Estimates for ideal, clean interfaces

formula  theory  remark  work of separation [J/m²]
rock-salt KI (110)/half-Heusler LiZnP (110) interface  ML-estimated r2SCAN+rVV10  -  0.38
cubic LaPd3 (111)/cubic NdSe (100) interface  ML-estimated r2SCAN+rVV10  -  1.67
perovskite GdScO3 (100)/orthorhombic BaSiO3 (001) interface  ML-estimated r2SCAN+rVV10  -  1.18
fcc Cu (100)/rock-salt NaH (100) interface  ML-estimated r2SCAN+rVV10  this method failed a lab check: work of separation  0.88
tetragonal FePt (001)/monoclinic AlNbO4 (001) interface  ML-estimated r2SCAN+rVV10  this method failed a lab check: work of separation  1.96
I41/amd ThSiO4(100) on Pmn21 Ag3PS4(100)  ML-estimated r2SCAN+rVV10  -  0.78
tetragonal TaO2 (100)/columbite MgNb2O6 (100) interface  ML-estimated r2SCAN+rVV10  this method failed a lab check: work of separation  0.85
I4/mcm Cr5B3(001) on Im-3m Mo(111)  ML-estimated r2SCAN+rVV10  -  5.39
L12 CuAu3 (111)/cubic KZnF3 (100) interface  ML-estimated r2SCAN+rVV10  this method failed a lab check: work of separation  0.73
L12 ScRh3 (100)/tetragonal Pd4Se (110) interface  ML-estimated r2SCAN+rVV10  -  3.65
Ba (110) coating on cubic perovskite-structured KMgF3 (110)  ML-estimated r2SCAN+rVV10  this method failed a lab check: a work of adhesion's change between two substrates  0.51
hexagonal Nb4AlC3 (0001)/cubic CoSi (111) interface  ML-estimated r2SCAN+rVV10  -  4.82
P6/mmm ThIr5(0001) on P-3m1 TiS2(0001)  ML-estimated r2SCAN+rVV10  this method failed a lab check: work of separation  2.24
bcc Mo (110)/chalcopyrite-type CuPN2 (100) interface  ML-estimated r2SCAN+rVV10  this method failed a lab check: work of separation  3.46
P-3m1 ZrTe2(0001) on P6422 TaSi2(0001)  ML-estimated r2SCAN+rVV10  -  0.9
orthorhombic Y3Ge4 (001)/fcc Ac (111) interface  ML-estimated r2SCAN+rVV10  -  1.91
trigonal ZrTe2 (0001)/B20 PdGa (100) interface  ML-estimated r2SCAN+rVV10  -  0.81
tetragonal CuMnAs (100)/fcc Ag (110) interface  ML-estimated r2SCAN+rVV10  -  1.89
cubic MgPd (110)/zircon-type HfSiO4 (101) interface  ML-estimated r2SCAN+rVV10  this method failed a lab check: work of separation  1.73
P-421c Pd4Se(100) on Cmcm ScGe2(001)  ML-estimated r2SCAN+rVV10  -  3.61
hexagonal Ti (0001)/cubic InP (110) interface  ML-estimated r2SCAN+rVV10  this method failed a lab check: work of separation  2.84
hexagonal WC (11-20)/C15 YNi2 (111) interface  ML-estimated r2SCAN+rVV10  -  3.99
Cmcm CaAg(001) on P-6m2 WC(10-11)  ML-estimated r2SCAN+rVV10  -  2.43
body-centered tetragonal In (101)/fcc Al (110) interface  ML-estimated r2SCAN+rVV10  -  1.23